{"formula": "Si₉Sb₂₇Se₅₂S₁₂ glass (at.%)", "xc": "ML-r2SCAN+rVV10", "remark": "a learned potential made the glass", "mass density ρ_m [g/cm³]": 4.44}
{"formula": "non-crystalline Fe₅₉Y₂₀Ti₁₁Ga₁₀ (at.%)", "xc": "ML-r2SCAN meta-GGA", "remark": "a learned potential made the glass", "mass density ρ_m [g/cm³]": 6.27}
{"formula": "La₂O₃–SrO glass (61.3 mol% La₂O₃, 38.7 mol% SrO)", "xc": "ML-r2SCAN+rVV10", "remark": "a learned potential made the glass", "mass density ρ_m [g/cm³]": 5.73}
{"formula": "Si₉Te₅₇Se₂₆S₈ glass (at.%)", "xc": "ML-r2SCAN+rVV10", "remark": "a learned potential made the glass", "mass density ρ_m [g/cm³]": 4.85}
{"formula": "TiO₂–Ta₂O₅–Al₂O₃ glass (72.6 mol% TiO₂, 21 mol% Ta₂O₅, 6.4 mol% Al₂O₃)", "xc": "ML-r2SCAN+rVV10", "remark": "a learned potential made the glass", "mass density ρ_m [g/cm³]": 5.40}
{"formula": "amorphous Ge6Sb7Se87", "xc": "ML-r2SCAN+rVV10", "remark": "a learned potential made the glass", "mass density ρ_m [g/cm³]": 4.38}
{"formula": "ZnO–In₂O₃–SnO₂–Ga₂O₃ glass (77.5 mol% ZnO, 10.7 mol% In₂O₃, 10.1 mol% SnO₂, 1.7 mol% Ga₂O₃)", "xc": "ML-r2SCAN+rVV10", "remark": "a learned potential made the glass", "mass density ρ_m [g/cm³]": 6.03}
{"formula": "TiO₁.₁₇N₀.₅₅ glass", "xc": "ML-r2SCAN+rVV10", "remark": "a learned potential made the glass", "mass density ρ_m [g/cm³]": 4.15}
{"formula": "SiO₂–Al₂O₃–B₂O₃ glass (76.5 mol% SiO₂, 14.8 mol% Al₂O₃, 8.6 mol% B₂O₃)", "xc": "ML-r2SCAN+rVV10", "remark": "a learned potential made the glass", "mass density ρ_m [g/cm³]": 2.27}
{"formula": "SrO–Y₂O₃–BaO glass (86.9 mol% SrO, 4.7 mol% Y₂O₃, 8.4 mol% BaO)", "xc": "ML-r2SCAN+rVV10", "remark": "a learned potential made the glass", "mass density ρ_m [g/cm³]": 4.54}
{"formula": "amorphous Te14Se86", "xc": "ML-r2SCAN+rVV10", "remark": "a learned potential made the glass", "mass density ρ_m [g/cm³]": 4.48}
{"formula": "La₂O₃–SiO₂–Ta₂O₅ glass (53.3 mol% La₂O₃, 36.1 mol% SiO₂, 10.7 mol% Ta₂O₅)", "xc": "ML-r2SCAN+rVV10", "remark": "a learned potential made the glass", "mass density ρ_m [g/cm³]": 5.94}
{"formula": "non-crystalline Ni₆₅Fe₁₈Al₄Ge₁₃ (at.%)", "xc": "ML-r2SCAN meta-GGA", "remark": "a learned potential made the glass", "mass density ρ_m [g/cm³]": 8.39}
{"formula": "non-crystalline Fe₇₉Ni₁₁Hf₁₀ (at.%)", "xc": "ML-r2SCAN meta-GGA", "remark": "a learned potential made the glass", "mass density ρ_m [g/cm³]": 8.90}
{"formula": "Lu₅₇N₄₃ glass (at.%)", "xc": "ML-r2SCAN meta-GGA", "remark": "a learned potential made the glass", "mass density ρ_m [g/cm³]": 10.85}
{"formula": "ZrO₂–Al₂O₃ glass (79.5 mol% ZrO₂, 20.5 mol% Al₂O₃)", "xc": "ML-r2SCAN+rVV10", "remark": "a learned potential made the glass", "mass density ρ_m [g/cm³]": 4.87}
{"formula": "amorphous Hf84Al16 oxynitride with 15% N", "xc": "ML-r2SCAN+rVV10", "remark": "a learned potential made the glass", "mass density ρ_m [g/cm³]": 8.94}
{"formula": "Ge₃₀As₄₇Se₂₃ glass (at.%)", "xc": "ML-r2SCAN+rVV10", "remark": "a learned potential made the glass", "mass density ρ_m [g/cm³]": 4.80}
{"formula": "amorphous Al83Zn17 oxide", "xc": "ML-r2SCAN+rVV10", "remark": "a learned potential made the glass", "mass density ρ_m [g/cm³]": 3.47}
{"formula": "amorphous Mo51Sr37Si12 oxide", "xc": "ML-r2SCAN+rVV10", "remark": "a learned potential made the glass", "mass density ρ_m [g/cm³]": 4.63}
{"formula": "La₃₃Ag₁₇Se₅₀ glass (at.%)", "xc": "ML-r2SCAN+rVV10", "remark": "a learned potential made the glass", "mass density ρ_m [g/cm³]": 6.29}
{"formula": "non-crystalline Ti₅₀W₅₀", "xc": "ML-r2SCAN meta-GGA", "remark": "a learned potential made the glass", "mass density ρ_m [g/cm³]": 11.61}
{"formula": "Al₂O₃–HfO₂–SiO₂ glass (26.6 mol% Al₂O₃, 41.8 mol% HfO₂, 31.6 mol% SiO₂)", "xc": "ML-r2SCAN+rVV10", "remark": "a learned potential made the glass", "mass density ρ_m [g/cm³]": 5.23}
{"formula": "amorphous Si54Ga25Sb21 oxide", "xc": "ML-r2SCAN+rVV10", "remark": "a learned potential made the glass", "mass density ρ_m [g/cm³]": 3.48}
{"formula": "HfO₂–WO₃–Y₂O₃ glass (80.4 mol% HfO₂, 16.5 mol% WO₃, 3.1 mol% Y₂O₃)", "xc": "ML-r2SCAN+rVV10", "remark": "a learned potential made the glass", "mass density ρ_m [g/cm³]": 8.47}
{"formula": "amorphous Hf56B33Zr11 oxide", "xc": "ML-r2SCAN+rVV10", "remark": "a learned potential made the glass", "mass density ρ_m [g/cm³]": 7.03}
{"formula": "Al₂O₃-La₂O₃-B₂O₃ glass (molar ratio 80:18:2)", "xc": "ML-r2SCAN+rVV10", "remark": "a learned potential made the glass", "mass density ρ_m [g/cm³]": 3.88}
{"formula": "amorphous In70Zn16W14 oxide", "xc": "ML-r2SCAN+rVV10", "remark": "a learned potential made the glass", "mass density ρ_m [g/cm³]": 6.85}
{"formula": "Bi₀.₈₁Nb₀.₁₉O₁.₂₃N₀.₃₁ glass", "xc": "ML-r2SCAN+rVV10", "remark": "a learned potential made the glass", "mass density ρ_m [g/cm³]": 7.66}
{"formula": "Ge₃₃Te₅₈S₉ glass (at.%)", "xc": "ML-r2SCAN+rVV10", "remark": "a learned potential made the glass", "mass density ρ_m [g/cm³]": 5.13}
{"formula": "W₀.₇₉Ba₀.₂₁O₁.₇₈N₀.₅₃ glass", "xc": "ML-r2SCAN+rVV10", "remark": "a learned potential made the glass", "mass density ρ_m [g/cm³]": 6.53}
{"formula": "amorphous As41Te57Se2", "xc": "ML-r2SCAN+rVV10", "remark": "a learned potential made the glass", "mass density ρ_m [g/cm³]": 5.38}